ML estimates for known or invented materials (not calculations).

CuAu (101)/ZrO₂ (−111) (baddeleyite structure) by ML-r²SCAN+rVV10 (remark: this method failed a lab check) => reversible work per unit area to separate the interface into two free surfaces 0.89 J m-2
Re (0001)/Mo₂N (001) (anti-anatase structure) by ML-r²SCAN+rVV10 (remark: this method failed a lab check) => reversible work per unit area to separate the interface into two free surfaces 4.19 J m-2
Pd (111)/KTaO₃ (110) (cubic perovskite structure) by ML-r²SCAN+rVV10 (remark: this method failed a lab check) => reversible work per unit area to separate the interface into two free surfaces 0.94 J m-2
Pt3Sn(111) on ZrC(001) (rock salt structure) by ML-r²SCAN+rVV10 (remark: this method failed a lab check) => reversible work per unit area to separate the interface into two free surfaces 2.67 J m-2
Bi(0001) on Pd-ended PdCoO2(0001) (delafossite structure) by ML-r²SCAN+rVV10 (remark: this method failed a lab check) => reversible work per unit area to separate the interface into two free surfaces 2.54 J m-2
Fe(110) on TiSi(001) (FeB structure) by ML-r²SCAN+rVV10 (remark: this method failed a lab check) => reversible work per unit area to separate the interface into two free surfaces 3.73 J m-2
Na (110)/Pt-terminated PtCoO₂ (0001) (delafossite structure) by ML-r²SCAN+rVV10 (remark: this method failed a lab check) => reversible work per unit area to separate the interface into two free surfaces 2.71 J m-2
W (110)/K-terminated KMgF₃ (001) (cubic perovskite structure) by ML-r²SCAN+rVV10 (remark: this method failed a lab check) => reversible work per unit area to separate the interface into two free surfaces 0.28 J m-2